Estimated by a model fitted to DFT

[ML-predicted r²SCAN+rVV10] Nb2GaC(0001) (P63/mmc) on CuAu(110) (P4/mmm): work of separation = 4.43 J/m²
[ML-predicted r²SCAN+rVV10] BiGaO3(001) (Pcca) on MgTiO3(01-12) (R-3): work of separation = 1.62 J/m²
[ML-predicted r²SCAN+rVV10] HfGe2(001) (Cmcm) on Ag2F(10-10) (P-3m1): work of separation = 1.86 J/m²
[ML-predicted r²SCAN+rVV10] Im-3m W(110) on Imm2 Cu2SnTe3(121): work of separation = 2.46 J/m²
[ML-predicted r²SCAN+rVV10] YNi2(111) (Fd-3m) on TiTc(110) (Pm-3m): work of separation = 3.37 J/m²
[ML-predicted r²SCAN+rVV10] Sc4C3(110) (I-43d) on K2SnCl6(110) (Fm-3m): work of separation = 1.92 J/m²
[ML-predicted r²SCAN+rVV10] Pm-3m HoTl(100) on Pnma Cr3C(011): work of separation = 3.83 J/m²
[ML-predicted r²SCAN+rVV10] Fm-3m Xe(110) on P4mm PbTiO3(100): work of separation = 0.21 J/m²
[ML-predicted r²SCAN+rVV10] Ta4AlC3(0001) (P63/mmc) on GeS(100) (Pnma) (remark: this method failed a lab check: work of separation): work of separation = 2.89 J/m²
[ML-predicted r²SCAN+rVV10] Pm-3m CsPbF3(100) on C2/m Ga2O3(100): work of separation = 0.47 J/m²
[ML-predicted r²SCAN+rVV10] film of K(110) on C49-structured TiSi2(001) (remark: this method has passed no lab check, and failed one on pairs that react): work of separation = 0.8 J/m²
[ML-predicted r²SCAN+rVV10] Mg2Si(110) (Fm-3m) on PbTiO3(100) (P4mm): work of separation = 1.31 J/m²
[ML-predicted r²SCAN+rVV10] HfB12(111) (Fm-3m) on TcP3(100) (Pnma) (remark: this method failed a lab check: work of separation): work of separation = 3.03 J/m²
[ML-predicted r²SCAN+rVV10] W(110) (Im-3m) on NbGe2(10-10) (P6222): work of separation = 3.73 J/m²
[ML-predicted r²SCAN+rVV10] film of Fe(110) on Ta2Si(101) (remark: this method has passed no lab check, and failed one on pairs that react): work of separation = 4.56 J/m²
[ML-predicted r²SCAN+rVV10] W(110) (Im-3m) on Ti6Ge5(010) (Ibam): work of separation = 4.49 J/m²